Estimated by a model fitted to DFT

Crystal  Space group  System  Theory  Remark  Result
β-Si3N4  P63/m  La on Si's site next to O on N's site  ML-predicted HSE06  shallow levels aren't counted  thermodynamic -2/-4 level above the valence band 5.66 eV
SiGe, ordered as zinc blende (the real alloy is random)  -  O_Ge-Sc_Ge pair  ML-estimated HSE06  shallow levels aren't counted  position of the 0/-1 level above the VBM 0.61 eV
HfO2  Pca21  nearest-neighbor pair of interstitial Be and a C_Hf substitution  ML-HSE06  shallow levels aren't counted  ε(-3/-4) − E_V 5.19 eV
hafnon, HfSiO4  -  single In atom replacing Si paired with the B_Hf substitutional defect at nearest-neighbour distance  ML-predicted HSE06  shallow levels aren't counted  ε(0/-1) referenced to the valence band edge 1.25 eV
molybdenite (MoS2)  P63/mmc  Be on Mo's site next to Ga on Mo's site  estimated HSE06  shallow levels aren't counted  transition level for -2/-3 relative to the VBM 1.1 eV
rutile GeO2  -  nearest-neighbor pair of a nitrogen interstitial and a carbon atom occupying an oxygen site  ML-HSE06  shallow levels aren't counted  energy of the +1/0 transition above the valence band top 2.63 eV
monoclinic Ga2O3  -  complex of yttrium replacing a gallium atom and a carbon interstitial  ML-estimated HSE06  shallow levels aren't counted  ε(+1/0) above the valence band maximum 3.19 eV
θ-Al2O3  -  substitutional Se on the O sublattice beside F replacing an O atom  ML-HSE06  shallow levels aren't counted  +1/-1 thermodynamic level (from VBM) 5.72 eV
4H-SiC  P63mc  F_C-Li_i complex  ML-predicted HSE06  shallow levels aren't counted  +2/+1 level, VBM-referenced 2.01 eV
monoclinic ZrO2  -  As on O's site next to Ge on Zr's site  ML-estimated HSE06  shallow levels aren't counted  energy of the +1/-1 transition above the valence band top 2.56 eV
silicon  -  vacancy on the Si sublattice immediately neighbouring the Ge_Si substitutional defect  surrogate HSE06  shallow levels aren't counted  0/-1 ionization level above the VBM 0.71 eV
h-BN  P63/mmc  Sr_B substitution beside a C atom occupying a B site  ML-predicted HSE06  shallow levels aren't counted  ε(+2/+1) referenced to the valence band edge 0.4 eV
wurtzite BeO  P63mc  Ni interstitial paired with a single Ti atom replacing Be at nearest-neighbour distance  ML-estimated HSE06  shallow levels aren't counted  E(-2/-4) − E_VBM 9.29 eV
bulk 2H-WSe2  -  substitutional Sb on the W site as a nearest neighbour of the O interstitial  ML-HSE06  shallow levels aren't counted  ε(0/-1) − E_V 0.07 eV
zinc-blende GaAs  -  complex of an Al atom occupying a Ga site and W in place of one Ga atom  ML-estimated HSE06  shallow levels aren't counted  +2/+1 ionization level above the VBM 0.39 eV
C-type Y2O3  -  substitutional Mo on the Y sublattice beside a La_Y substitution  ML-predicted HSE06  shallow levels aren't counted  position of the +1/0 level above the VBM 3.94 eV